{"compound": "triclinic CH6Br3MnP", "space_group": "P1", "method": "ML-PBE0", "electronic contribution to the dielectric constant": 2.99}
{"compound": "monoclinic P2S6Sr2", "space_group": "P21/c", "method": "ML-r²SCAN and HSE06", "electronic contribution to the dielectric constant": 4.38}
{"compound": "orthorhombic OTe", "space_group": "P212121", "method": "ML-r²SCAN and r²SCAN+rVV10", "electronic contribution to the dielectric constant": 7.10}
{"compound": "orthorhombic As4CaSnTeZn2", "space_group": "P2221", "method": "ML-DFT-r2SCAN", "r2SCAN-calculated ε_inf": 13.9}
{"compound": "monoclinic La6Mg2MnO18S3", "space_group": "P21", "method": "ML-DFT-HSE06", "electronic contribution to the dielectric constant": 3.70}
{"compound": "Ba8Sr4Hf3Ti9O36", "space_group": "Cmmm", "method": "ML-DFT-HSE06", "electronic contribution to the dielectric constant": 4.90}
{"compound": "tetragonal CaMgN4Si2", "space_group": "I-4", "method": "ML-DFT-r2SCAN", "electronic contribution to the dielectric constant": 4.47}
{"compound": "orthorhombic CuSSeY", "space_group": "Pnma", "method": "ML-r²SCAN and r²SCAN+rVV10", "electronic contribution to the dielectric constant": 8.02}